Output of a DFT surrogate for real and hypothetical materials (not first-principles results)

ML-r2SCAN + SOC gives K<sub>2</sub>HF [R-3m, No. 166] a r2SCAN gap with the coupling of 4.41 eV.
ML-r2SCAN + SOC gives Na<sub>3</sub>CoC<sub>6</sub>N<sub>6</sub> [P2<sub>1</sub>/c, No. 14] a r2SCAN gap with the coupling of 5.07 eV.
ML-r2SCAN + SOC gives ZnMg<sub>2</sub>BaSe<sub>4</sub> [Cmcm, No. 63] a r2SCAN gap with the coupling of 2.16 eV.
ML-r2SCAN + SOC predicts that SnIn<sub>3</sub>Na<sub>3</sub>S<sub>8</sub> [R-3m, No. 166] has a r2SCAN gap with the coupling of 1.88 eV.
ML-r2SCAN + SOC gives UBiBa<sub>2</sub>O<sub>6</sub> [Fm-3m, No. 225] a r2SCAN gap with the coupling of 1.36 eV.
ML-r2SCAN + SOC predicts that Au<sub>2</sub>CeBr<sub>6</sub> [R3, No. 146] has a r2SCAN gap with the coupling of 0.63 eV.
ML-r2SCAN + SOC predicts that NiCuRb<sub>2</sub>H<sub>6</sub> [I4/mmm, No. 139] has a r2SCAN gap with the coupling of 0.95 eV.
ML-r2SCAN + SOC gives C<sub>9</sub>H<sub>8</sub>P<sub>3</sub>O<sub>5</sub>SV [P2<sub>1</sub>/m, No. 11] a r2SCAN gap with the coupling of 1.22 eV.
ML-r2SCAN + SOC predicts that garnet-type Ga<sub>3</sub>Sc<sub>2</sub>La<sub>3</sub>O<sub>12</sub> has a r2SCAN gap with the coupling of 4.03 eV.
ML-r2SCAN + SOC predicts that ZnGe<sub>3</sub>Te<sub>3</sub>S [P1, No. 1] has a r2SCAN gap with the coupling of 0.67 eV.
ML-r2SCAN + SOC gives PbInAu<sub>2</sub>Se<sub>4</sub> [P1, No. 1] a r2SCAN gap with the coupling of 0.29 eV.
ML-r2SCAN + SOC predicts that VGa<sub>3</sub>Pb<sub>3</sub>Si<sub>2</sub>O<sub>14</sub> [P321, No. 150] has a r2SCAN gap with the coupling of 2.81 eV.
ML-r2SCAN + SOC predicts that AlSiTe [R-3m, No. 166] has a r2SCAN gap with the coupling of 1.09 eV.
ML-r2SCAN + SOC predicts that YI<sub>2</sub>Cl [C2/m, No. 12] has a r2SCAN gap with the coupling of 3.05 eV.
ML-r2SCAN + SOC gives Sr2Sb2O5 [Pnma] a r2SCAN gap with the coupling of 2.58 eV.
ML-r2SCAN + SOC predicts that CaGe<sub>4</sub>O<sub>9</sub> [P321, No. 150] has a r2SCAN gap with the coupling of 3.97 eV.
ML-r2SCAN + SOC predicts that Ag3NbCl2F6 [C2/m] has a r2SCAN gap with the coupling of 2.30 eV.
ML-r2SCAN + SOC predicts that C<sub>18</sub>H<sub>30</sub>N<sub>8</sub>NiO<sub>10</sub> [P-1, No. 2] has a r2SCAN gap with the coupling of 2.63 eV.
ML-r2SCAN + SOC gives C<sub>12</sub>H<sub>12</sub>Br<sub>4</sub>N<sub>2</sub>O<sub>2</sub>U [P-1, No. 2] a r2SCAN gap with the coupling of 1.92 eV.
ML-r2SCAN + SOC predicts that Zr(SeS3)2 [P21/c] has a r2SCAN gap with the coupling of 1.57 eV.
ML-r2SCAN + SOC predicts that Pb<sub>3</sub>O<sub>2</sub>I<sub>2</sub> [Pnma, No. 62] has a r2SCAN gap with the coupling of 2.19 eV.
ML-r2SCAN + SOC predicts that Sc(TeO3)F [#52] has a r2SCAN gap with the coupling of 3.81 eV.
ML-r2SCAN + SOC gives SrBaAsI [R-3m] a r2SCAN gap with the coupling of 1.68 eV.
ML-r2SCAN + SOC gives CaRbBr<sub>3</sub> [Pnma, No. 62] a r2SCAN gap with the coupling of 5.29 eV.
ML-r2SCAN + SOC gives RbLiS<sub>2</sub>H<sub>2</sub> [I4/m, No. 87] a r2SCAN gap with the coupling of 4.27 eV.
ML-r2SCAN + SOC predicts that CuInO<sub>5</sub>As [Pnma, No. 62] has a r2SCAN gap with the coupling of 1.48 eV.
ML-r2SCAN + SOC predicts that NaTl<sub>3</sub>Ta<sub>4</sub>O<sub>17</sub>P<sub>2</sub> [Ama2, No. 40] has a r2SCAN gap with the coupling of 3.18 eV.
ML-r2SCAN + SOC predicts that Na<sub>2</sub>Si<sub>3</sub>O<sub>7</sub> [Pbcm, No. 57] has a r2SCAN gap with the coupling of 5.32 eV.
ML-r2SCAN + SOC predicts that SnNaKAs<sub>2</sub> [C2/m, No. 12] has a r2SCAN gap with the coupling of 0.25 eV.
ML-r2SCAN + SOC predicts that Ba<sub>2</sub>OS [Pmn2<sub>1</sub>, No. 31] has a r2SCAN gap with the coupling of 2.51 eV.
ML-r2SCAN + SOC predicts that C15H15Br2Cu2P3O3 [P-1] has a r2SCAN gap with the coupling of 2.11 eV.